Zr$_{5}$Ru$_{6}$Zn (space group P6/mmm, No. 191) was studied in ML-r2SCAN, where its smallest intraband plasma frequency equals 3.77 eV.
Re$_{10}$Mo$_{2}$C$_{3}$N$_{2}$ (space group Cmmm, No. 65) was studied in ML-r2SCAN, where its stiffness matrix element C$_{44}$ equals 208.7 GPa.